Within ML-r²SCAN+rVV10, Au(100) on a Co2Si(101) substrate, lattice match 4 (remark: this method failed a lab check) is found to have a work of separation of 3.2 J/m². The W_{Ga} defect in ZnGa2O4 (zinc gallium oxide) (Imma, No. 74) was studied in ML-r²SCAN with HSE06 band edges (remark: further charges may be stable), where its transition level above valence band (0/-1) equals 3.7 eV. single-layer HfSe2 in contact with Ni(100) was studied in ML-r²SCAN+rVV10 with HSE06 band edges (remark: this method failed a lab check), where its electron barrier equals 0.2 eV. Within ML-r²SCAN+D3, amorphous As20Ge9Sb9Te62 (remark: a learned potential made the glass) is found to have an estimated gap without tail states of 1.0 eV. Within ML-r²SCAN+rVV10, single-layer Sb2Te3 in contact with Pd(111) is found to have a unrelaxed work of separation of 1.9 J/m². Within ML-HSE06, the CaMn2O8Pb3 (110) surface (P4mm, No. 99) (from the bulk band edges) is found to have an ionization potential of 5.3 eV. the Ag5AlBa2InSc5 (001) surface (P4/mmm, No. 123) was studied in ML-RPBE, where its adsorption energy of H by RPBE equals -0.2 eV. Within ML-r2SCAN, EuKO16P5Th (P-1, No. 2) is found to have an electronic permittivity of 2.9. Within ML-r²SCAN+rVV10, LaSbSe (Cm, No. 8) is found to have an estimated band gap of 0.0 eV. amorphous 78ZrO2–12.2Nb2O5–9.8B2O3 (mol%) was studied in ML-r²SCAN+rVV10 (remark: a learned potential made the glass), where its Young's modulus equals 115 GPa. Within ML-r²SCAN with HSE06 band edges, the Cr_{Zn} defect in CdTe4Zn3 (P-43m, No. 215) (remark: further charges may be stable) is found to have a transition level above valence band (+1/0) of 0.2 eV. V3B4(110) on an InP(110) substrate, lattice match 2 was studied in ML-r²SCAN+rVV10 (remark: this method failed a lab check), where its work of separation equals 2.0 J/m². Within ML-HSE06, (B3O)Br·5H2O (Pbcm, No. 57) is found to have an estimated band gap of 6.9 eV. Within ML-r²SCAN+rVV10 with HSE06 band edges, a NbGa3(001) contact on CaO(100), lattice match 2 (remark: this method failed a lab check) is found to have an electron barrier of 1.9 eV. the CuLuS2 (101) surface (Pnma, No. 62) was studied in ML-r²SCAN+rVV10, where its ionization potential equals 5.0 eV. Within ML-r²SCAN with HSE06 band edges, ZrGa on Ga2AsP(110) (remark: this method failed a lab check) is found to have an electron barrier of 0.9 eV.